Estimated by a model fitted to DFT

{"compound": "bixbyite In2O3", "space_group": "Ia-3", "system": "Mg on In's site next to S on O's site", "method": "ML-estimated HSE06", "remark": "shallow levels aren't counted", "transition level ε(−1/+1) measured from the VBM [eV]": 2.14}
{"compound": "HZO", "space_group": "Pc, #7", "system": "germanium–vacancy defect pair (GeHf–VO), atomically ordered alloy", "method": "ML-HSE06", "remark": "shallow levels aren't counted", "transition level ε(−2/−1) measured from the VBM [eV]": 4.46}
{"compound": "ferroelectric orthorhombic hafnium dioxide", "system": "cadmium–tin defect pair (CdHf–SnHf)", "method": "surrogate HSE06", "remark": "shallow levels aren't counted", "transition level ε(−4/−2) measured from the VBM [eV]": 4.91}
{"compound": "Si3N4", "space_group": "P63/m", "system": "Se migration by the interstitial mechanism, β-phase, charge +2", "method": "ML-r2SCAN", "migration barrier [eV]": 0.28}